SnAu₆Bi (P4/mmm) by ML-r2SCAN => speed of longitudinal sound waves 2.77 km/s
Sc₅Pb₃S (P6₃/mcm) by ML-r2SCAN => speed of longitudinal sound waves 4.51 km/s
CsF (Pm3̄m) by ML-r2SCAN => speed of longitudinal sound waves 3.14 km/s
PdInAl₂ (Cmcm) by ML-r2SCAN => speed of longitudinal sound waves 4.91 km/s